Calculated results with some random noise added

monoclinic HfO2, Sn_Hf-Li_i pair by approximate HSE06 => defect-pair binding energy for Sn_Hf(-2) + Li_i(+1) → Sn_Hf–Li_i(-1) 1.15 eV